Si₁₉Mo₃I₆O (space group P2₁/c, No. 14) was studied in ML-r2SCAN, where its predicted band gap equals 0.5 eV.
Within ML-r2SCAN, the (001) face of Sb₁₁CrF₃₆ (space group C2, No. 5) is found to have a surface energy of 0.1 J/m2.
amorphous Ge24Si7Te53Se16 was studied in ML-HSE06 (remark: a learned potential made the glass), where its predicted gap without tail states equals 1.5 eV.
Within ML-r2SCAN, the (010) face of AuY (space group Cmcm, No. 63) is found to have a surface energy of 1.0 J/m2.
Within ML-HSE06, NiAlW2O8 (space group P1) is found to have a predicted band gap of 1.5 eV.
Within ML-r2SCAN, Ni₄AlY₅ (space group P4/mmm, No. 123) is found to have a shear modulus of 37 GPa.
The (001) face of germanium(IV) oxide (space group P1̄, No. 2) (from the bulk band edges) was studied in ML-HSE06, where its ionization energy equals 10.3 eV.
amorphous Sn54In32B14 oxynitride with 44% N was studied in ML-r2SCAN+rVV10 (remark: a learned potential made the glass), where its Young's modulus equals 105 GPa.
Within ML-r2SCAN, Au₄PtNi₃La₁₆ (space group R3̄m, No. 166) is found to have a predicted band gap of 0.0 eV.
Within ML-r2SCAN+U+rVV10, the (011̄) face of MoVCuO₆ (space group P1̄, No. 2) is found to have an ionization energy of 6.7 eV.
The (010) face of PtNiGd₂O₆ (space group P2₁/c, No. 14) was studied in ML-r2SCAN, where its surface energy equals 1.7 J/m2.
amorphous Zr72Y28 oxide was studied in ML-r2SCAN+rVV10 (remark: a learned potential made the glass), where its Young's modulus equals 134 GPa.
Within ML-DD-RSH-CAM, N on O's site in NaPbB5O9 (space group P21/c) (remark: further charges may be stable) is found to have a transition level above valence band (0/-1) of 2.8 eV.
The (101̄0) face of Au₂Ca₃Sb (space group P3̄m1, No. 164) was studied in ML-r2SCAN, where its surface energy equals 0.7 J/m2.
Within ML-r2SCAN+rVV10 with HSE06 band edges, the Pd (100)/single-layer Bi₂Te₃ junction (remark: this method failed a lab check) is found to have an electron barrier of -0.4 eV.
The (012̄) face of AcPSe₃S (space group P1̄, No. 2) (from the bulk band edges) was studied in ML-HSE06, where its ionization energy equals 6.3 eV.
indium aluminum germanium oxide glass (Al/(In+Al+Ge) = 0.43, Ge/(In+Al+Ge) = 0.1) was studied in ML-r2SCAN+rVV10 (remark: a learned potential made the glass), where its density equals 5.2 g/cm³.
Within an ML model of a learned potential, SrSiAlON glass (30.3 at.% Sr, 13.6 at.% Si, 1.4 at.% Al, 45.5 at.% O and 9.3 at.% N) is found to have a density of 4.0 g/cm³.
Within ML-r2SCAN with HSE06's shift, hafnium zirconium lanthanum oxide glass (Hf₀.₇₆Zr₀.₁₃La₀.₁₁O₁.₉₄₅) (remark: a learned potential made the glass; this method failed a lab check) is found to have a predicted Tauc gap of 5.4 eV.
V₂HfCa₃O₉ (space group Pbcm, No. 57) was studied in ML-r2SCAN (remark: without LO-TO splitting), where its top optical phonon equals 827 cm-1.
Within ML-r2SCAN with HSE06 band edges, the point defect Pm_Sr in tristrontium phosphate (space group R3̄m, No. 166) (in the growth that favours it most) (remark: further charges may be stable) is found to have a formation energy with Fermi level in mid gap of 0.0 eV.
Within ML-r2SCAN+rVV10 with HSE06 band edges, the Ta (111)/single-layer HfSe₂ junction (remark: this method failed a lab check) is found to have an electron barrier of 0.3 eV.
Within ML-r2SCAN+rVV10, Se-Te-As-Sb glass (23 at.% Te, 18 at.% As and 15 at.% Sb, balance Se) (remark: a learned potential made the glass) is found to have a density of 5.1 g/cm³.
Within ML-r2SCAN, from the Fermi surface, Ca₂Sr (space group P4/nmm, No. 129) is found to have a mean plasma frequency of 3.5 eV.